an ML model of the study of a defect (r2SCAN+rVV10, against HSE06's band edges) predicts that Zn_i in cubic AsIrS (P213) (remark: further charges may be stable) has an E_form (mid-gap Fermi level, growth conditions favoring the defect) of 3.63 eV.